Machine-learning estimates, not calculations

- monoclinic HfO2, vacancy of O next to interstitial Fe: estimated HSE06 fixed-charge binding energy for v_O(+2) + Fe_i(+3) → v_O–Fe_i(+5) -1.03 eV
- 3C-SiC, first-neighbour pair formed by substitutional Bi on the C site and substitutional S on the Si site: surrogate HSE06 binding energy associated with Bi_C(+1) + S_Si(+1) → Bi_C–S_Si(+2) 0.48 eV
- wurtzite AlN (space group P63mc), complex of substitutional As on the N sublattice and a Mg atom occupying an Al site: ML-HSE06 neutral binding energy 1.48 eV
- crystalline InGaZnO4, with Ga and Zn ordered in rows, substitutional Be on the Ga sublattice paired with a Mg atom occupying an In site: surrogate HSE06 charge-conserving binding energy for Be_Ga(+1) + Mg_In(0) → Be_Ga–Mg_In(+1) 0.4 eV
- SiGe, ordered as zinc blende (the real alloy is random), complex of an O atom occupying a Ge site and Sn at a Ge site: ML-predicted HSE06 binding energy (positive if they attract) (O_Ge(0) + Sn_Ge(0) → O_Ge–Sn_Ge(0)) 0.48 eV
- β-Ga2O3, Mg_Ga-Mo_Ga complex: ML-HSE06 energy lowering upon pairing, Mg_Ga(-1) + Mo_Ga(+3) → Mg_Ga–Mo_Ga(+2) 1.25 eV
- alpha-SnO (space group P4/nmm), substitutional iron on the tin sublattice paired with strontium in place of one tin atom: ML-predicted HSE06 defect-pair binding energy for Fe_Sn(0) + Sr_Sn(0) → Fe_Sn–Sr_Sn(0) 0.15 eV
- α-Al2O3 (space group R-3c), substitutional Ge on the Al sublattice next to a K_i interstitial: ML-HSE06 complex binding energy, Ge_Al(+1) + K_i(+1) → Ge_Al–K_i(+2) -0.32 eV
- β-Si3N4, Li_Si-V_Si complex: ML-estimated HSE06 complex binding energy for total charge -6 -2.4 eV
- zinc-blende GaP, Zn replacing a Ga atom paired with a Na atom at an interstitial site: ML-estimated HSE06 binding energy (positive if they attract) (Zn_Ga(-1) + Na_i(+1) → Zn_Ga–Na_i(0)) 0.5 eV
- alpha-quartz SiO2 (space group P3221), nearest-neighbour pair of Ge occupying one Si site and Sr substituting for Si: surrogate HSE06 energy gain upon Ge_Si(0) + Sr_Si(-1) → Ge_Si–Sr_Si(-1) 0.22 eV
- wurtzite GaN, Re_Ga-Ta_Ga pair: ML-HSE06 association energy for Re_Ga(+1) + Ta_Ga(+2) → Re_Ga–Ta_Ga(+3) -0.63 eV
- ZnTe (space group F-43m), Al_Zn-As_Te pair: estimated HSE06 fixed-charge binding energy for Al_Zn(+1) + As_Te(-1) → Al_Zn–As_Te(0) 0.71 eV
- rhombohedral LaAlO3, I in place of one O atom next to substitutional Mg on the Al sublattice: ML-predicted HSE06 neutral-state association energy 5.52 eV
- m-ZrO2, substitutional P on the Zr sublattice paired with a Sr atom occupying a Zr site: surrogate HSE06 binding energy (positive if they attract) (P_Zr(-1) + Sr_Zr(-2) → P_Zr–Sr_Zr(-3)) 0.24 eV
- anatase TiO2 (space group I41/amd), Si on Ti's site next to a vacancy of Ti: ML-estimated HSE06 binding energy (attraction positive) for Si_Ti(0) + v_Ti(0) → Si_Ti–v_Ti(0) 0.56 eV
- bulk 2H-MoS2, substitutional As on the S site adjacent to one Y atom in place of a host Mo atom: estimated HSE06 Fermi-level-dependent binding energy at the valence band's top 0.53 eV
- hexagonal La₂O₃, pair made of substitutional gallium on the lanthanum site and a vanadium interstitial defect: ML-estimated DFT-HSE06 complex binding energy (energy released on pairing) for Ga(La)⁰ + vanadiumᵢ⁵⁺ -> (Ga(La)–vanadiumᵢ)⁵⁺ 1.2 eV
- CuAu-I ordered InGaAs2 (space group P-4m2), Sn-on-In substitution immediately neighbouring the Cu-on-Ga substitution, an ordered alloy: ML-HSE06 binding energy (positive if they attract) (Cu_Ga(-2) + Sn_In(+1) → Cu_Ga–Sn_In(-1)) 0.53 eV
- bulk hexagonal BN, B_N-Cl_i complex: ML-HSE06 binding energy (positive if they attract) (between neutral defects) 3.68 eV
- fluorite CaF2, Y-on-Ca substitution directly beside one W atom in place of a host Ca atom: surrogate HSE06 binding energy associated with W_Ca(-2) + Y_Ca(-1) → W_Ca–Y_Ca(-3) 0.89 eV
- wurtzite ZnO, Lu_Zn-Zn_O pair: ML-HSE06 charge-neutral pair binding energy 0.36 eV
- bixbyite Y2O3, N on O's site next to interstitial Na: ML-predicted HSE06 complex binding energy with E_F at the conduction band's bottom 0.13 eV
- HfZrO4 (space group Pc), Sr on Hf's site next to interstitial Co, an ordered alloy: ML-predicted HSE06 charge-conserving binding energy for Sr_Hf(-2) + Co_i(-1) → Sr_Hf–Co_i(-3) 0.17 eV
- rock-salt MgO, substitutional Cl on the O sublattice next to Sr on the Mg site: ML-HSE06 binding energy (positive if they attract) (Cl_O(+1) + Sr_Mg(0) → Cl_O–Sr_Mg(+1)) 0.11 eV
- zircon (ZrSiO4), Sc_Zr substitutional defect as a nearest neighbour of the Al_Zr substitutional defect: estimated HSE06 charge-conserving binding energy for Al_Zr(0) + Sc_Zr(0) → Al_Zr–Sc_Zr(0) 0.77 eV
- bulk 2H-WSe2, S on Se's site next to Sc on W's site: estimated HSE06 binding energy, neutral complex from neutral partners 0.32 eV
- silicon, nearest-neighbor pair of an extra, interstitial H atom and interstitial Cu: estimated HSE06 pair binding energy at total charge +2 -0.21 eV
- HfSiO4 (space group I41/amd), interstitial Cl atom in the first coordination shell of a single Mg atom replacing Si: ML-HSE06 stabilization energy of the pair in Mg_Si(-1) + Cl_i(+1) → Mg_Si–Cl_i(0) 1.94 eV
- zinc-blende InP, Mn on the In sublattice directly beside F on the P sublattice: ML-predicted HSE06 binding energy (positive if they attract) (F_P(0) + Mn_In(-1) → F_P–Mn_In(-1)) 0.61 eV
- bixbyite In2O3, Zn_In substitutional defect directly beside Li on the In sublattice: ML-estimated HSE06 binding energy with pair and constituents neutral 1.39 eV
- bixbyite Sc2O3, K interstitial beside Se in place of one O atom: surrogate HSE06 pair binding energy for a Fermi level at mid-gap 0.2 eV